Estimates, from a fitted model

For each compound: ML-estimated Young's modulus [gigapascals]; ML-estimated enthalpy of formation [eV/atom]
Mo2 O12 Si3 Zn3 160 -2.44
Co3Bi 119 0.15
Co2 Fe7 210 -0.05
Al3 Cl1 O4 184 -3.20
Zr1.55Ti0.45O4 224 -3.64
Br2 Cu1 Pb2 Se2 29.5 -0.59
LaFeNd0.01B4.99O10 168 -2.77
As1 Dy3 O7 182 -3.26
As1 Co1 Hf1 238 -0.85
Cu1 Fe1 Ni1 161 -0.01
Ca1 Pd3 115 -0.54
Ru0.96V0.04C 360 0.08
V0.12Pt0.88 243 -0.17
B4 Ga4 H2 Tl1 111 0.04
Rb4 S14 Tl3 21.6 -0.58
B0.61Mn0.39 359 -0.36
Er2 O21 Si6 Y2 Yb2 187 -3.55
C2 Mo5 Si1 [I4/mcm] 344 -0.23
Dy3Nb0.6Ta0.4S7 98 -1.92
ErAlAg2 [Fm-3m] 77 -0.39
Si2Mn 291 -0.28
Ta1.9Ti6.1O0.02 78 -0.04
In2 Mg5 Se8 42.0 -1.18
C1 S1 Sc2 221 -1.60